ML estimates for materials that may not exist (not first-principles results).

Calculations on Al0.5625Ga0.4375As0.75P0.25/Si, strained to Ge (110) with ML-HSE06 with spin–orbit coupling (remark: this method failed a lab check) yield a conduction band step from Al0.5625Ga0.4375As0.75P0.25 to Si of -0.60 eV.
Calculations on Al0.5625Ga0.4375As0.8125P0.1875/Si0.59375Ge0.28125Sn0.125, strained to Ge (001) with ML-HSE06 with spin–orbit coupling (remark: this method failed a lab check) yield a conduction band step from Al0.5625Ga0.4375As0.8125P0.1875 to Si0.59375Ge0.28125Sn0.125 of -0.28 eV.
With ML-HSE06 with spin–orbit coupling, we obtain for GaAsSb (Sb content 75%)/MgSe, strained to CdSe (001) (remark: this method failed a lab check) a conduction band step from GaAs0.25Sb0.75 to MgSe of 0.57 eV.
With ML-HSE06 with spin–orbit coupling, we obtain for AlGaSb (Al content 62.5%)/In0.375Al0.5Ga0.125As0.5Sb0.5, strained to AlAs0.375Sb0.625 (001) (remark: this method failed a lab check) a conduction band step from Al0.625Ga0.375Sb to In0.375Al0.5Ga0.125As0.5Sb0.5 of -0.30 eV.